A fitted model's guesses for possibly hypothetical materials (not first-principles results)

tetragonal CuMnSe2Tl (I-4m2, no. 119) was studied in ML-r²SCAN, where its effective mass of electrons equals 0.44 m₀.

orthorhombic Cs2I4InRb (Cmc21, no. 36) was studied in ML-r2SCAN+rVV10, where its effective mass of electrons equals 0.73 m₀.